Task: estimate the ML-r2SCAN with HSE06 band edges result for an O_i center in B3Sb4O5F19 [P1] (remark: further charges may be stable).
Answer: transition level below conduction band (+1/0) 4.14 eV

Q: What does ML-hybrid DFT (HSE06) give for a N_O center in C6H6Br2O3 [C2/c] (remark: further charges may be stable)?
A: The transition level below conduction band (+1/0) is 4.21 eV.

Task: estimate the ML-r2SCAN with HSE06 band edges result for an Au_In center in CaIn2S4 [Cccm] (remark: further charges may be stable).
Answer: transition level below conduction band (+1/0) 2.34 eV

Q: What does ML-hybrid DFT (HSE06) give for a Mo_Zn center in kesterite Ag2ZnSnTe4 (remark: further charges may be stable)?
A: The transition level below conduction band (+1/0) is 0.43 eV.

Q: What does ML-r2SCAN with HSE06 band edges give for a Gd-on-Ge substitution in ordered CdSn0.5Ge0.5P2 [I-4] (remark: further charges may be stable; 4f levels left out)?
A: The transition level below conduction band (+1/0) is 1.19 eV.

Task: estimate the ML-DD-RSH-CAM result for a F_Se center in MgSe [P6_3mc] (remark: further charges may be stable).
Answer: transition level below conduction band (+1/0) 0.98 eV

Q: What does ML-r2SCAN with HSE06 band edges give for a Fe_V center in AlV3O9 [C2/c] (remark: further charges may be stable)?
A: The transition level below conduction band (+1/0) is 2.70 eV.

Q: What does ML-hybrid DFT (HSE06) give for Mn on Cu's site in BiCuPdSe3 [P212121] (remark: further charges may be stable)?
A: The transition level below conduction band (+1/0) is 0.10 eV.

Task: estimate the ML-hybrid DFT (HSE06) result for Gd on Cd's site in CdZnTe2 [R3m] (remark: further charges may be stable; 4f levels left out).
Answer: transition level below conduction band (+1/0) 0.02 eV

Q: What does ML-hybrid DFT (HSE06) give for a V_Co center in Ca11Co14O32 [C2] (remark: further charges may be stable)?
A: The transition level below conduction band (+1/0) is 2.31 eV.

Task: estimate the ML-r2SCAN+rVV10 with HSE06 band edges result for a Se_Si center in orthorhombic antiperovskite Sr3SiO (remark: further charges may be stable).
Answer: transition level below conduction band (+1/0) 0.05 eV

Task: estimate the ML-r2SCAN+rVV10 with HSE06 band edges result for a K_i center in KY5Te8 [P-42m] (remark: further charges may be stable).
Answer: transition level below conduction band (+1/0) 0.01 eV

Q: What does ML-hybrid DFT (HSE06) give for a Li_i center in V2Te2O9 [P2_1/c] (remark: further charges may be stable)?
A: The transition level below conduction band (+1/0) is 1.06 eV.

Q: What does ML-hybrid DFT (HSE06) give for a F_O center in GeZrO4 [P2_1] (remark: further charges may be stable)?
A: The transition level below conduction band (+1/0) is 1.12 eV.

Task: estimate the ML-hybrid DFT (HSE06) result for F on S's site in AgIn2AsS2 [I-4m2] (remark: further charges may be stable).
Answer: transition level below conduction band (+1/0) 0.00 eV